Throughout this document, values are a machine-learned model's estimates of what the named functional would produce, not calculations or measurements. Some random noise has been added.

The estimated HSE06 hybrid DFT value of the binding energy (positive if they attract) (between neutral defects) for a complex of a nickel-for-scandium substitution and interstitial scandium (Ni_Sc–Sc_i) in cubic Sc2O3 is 4.45 eV.
If you need the binding energy (positive if they attract) (between neutral defects) for Li$_{\mathrm{i}}$–Nb$_{\mathrm{i}}$ in ZB InP, estimated HSE06 hybrid DFT gives 0.81 eV.
The value we adopt for the estimated r2SCAN meta-GGA interface segregation energy of the H_i defect placed at the Mo-on-Si(001) interface (remark: an idealized interface) is -0.9 eV.
Entry for a boron–yttrium defect pair (B(Si)–Y(Si)) in Si-I: estimated HSE06 hybrid DFT binding energy Eb for neutral pair from neutral constituents (energy cost of separating the pair) = 0.6 eV.
Result for bromine on the oxygen site next to a vanadium interstitial defect in rutile TiO<sub>2</sub> (P4<sub>2</sub>/mnm), estimated HSE06 hybrid DFT level, E<sub>bind</sub> (neutral defects, > 0 is attractive): about -0.7 eV.
Evaluating the binding energy (positive if they attract) (between neutral defects) for a sodium interstitial complexed with a tantalum interstitial in zincblende BAs with estimated HSE06 hybrid DFT gives 1.4 eV.
For a Cd substitutional neighboring a Cd substitutional in α-germanium, the E$_b$ (neutral pair from neutral constituents, energy cost of separating the pair) at the estimated HSE06 hybrid DFT level of theory is 0.9 eV.
This section concerns a substitutional Sn atom at the interface between Er₅Si₃ (Mn5Si3 type) and Si(001) (remark: an idealized interface), whose segregation energy (final minus initial energy as the dopant leaves the semiconductor interior for the best interface site) in estimated r2SCAN meta-GGA is about 0.2 eV.
Estimated r2SCAN meta-GGA puts the segregation energy for Au at an interstitial site at the boundary between Si(111) and a film of Gd₅Si₃ (remark: an idealized interface) at about -3.39 eV.
As for Ga at a site normally held by Ge in the interfacial region of ScSi (CrB type)/Ge(001) (remark: an idealized interface), the dopant segregation energy with estimated r2SCAN meta-GGA comes out at about -0.8 eV.
System: Ga at a site normally held by Ge at the interface that Ge(001) forms with a-Lu₂O₃ (remark: an idealized interface; a learned potential made the glass); functional: estimated r2SCAN meta-GGA; energy of segregation (dopant at the optimal interface site minus dopant in the semiconductor): -0.6 eV.
Estimated r2SCAN meta-GGA solute segregation energy (energy with the dopant at its preferred interface site less that with it in the semiconductor) for one Mo atom in an interstitial position at the SiGe(001) face beneath a layer of Hf₂Ga (relaxed from COD 1524524) (remark: an idealized interface): about -2.35 eV.
For the Mo(110)/ZrO₂(101) (tetragonal zirconia structure) interface after the addition of Cl at 10.3 atoms per nm² (remark: this method failed a lab check: a work of adhesion's change between two substrates), the estimated r2SCAN+rVV10 relaxed work of separation is 0.5 J m-2.
The binding energy (positive if they attract) (between neutral defects) that estimated HSE06 hybrid DFT assigns to a pair made of hafnium substituting for aluminum and selenium substituting for oxygen in theta-alumina is about -0.6 eV.
Turning to the (Na(i) + Sb(Se)) complex in cubic zinc monoselenide, the estimated HSE06 hybrid DFT binding energy Eb (> 0 is attractive) for neutral defects amounts to about 2.4 eV.
Based on estimated HSE06 hybrid DFT, the defect binding energy (pair and separate parts all uncharged, positive means bound) for a complex of Mn at a site normally held by W and the N_S substitutional defect at nearest-neighbour separation in 1L-WS₂ is estimated at 1.03 eV.
With exchange and correlation described by estimated HSE06 hybrid DFT, the complex binding energy for neutral pair from neutral constituents (positive = bound) for the palladium-oxygen pair (Pd_i–O_C) in 4H-SiC is 3.2 eV.
Checked the estimated r2SCAN+rVV10 relaxed interfacial work of separation for a film of In(101) on SrO(001) (rock salt structure) with a sheet density of 2.5e14 N atoms per cm² at the interface (remark: this method failed a lab check: a work of adhesion's change between two substrates) and got about 0.7 J m-2.
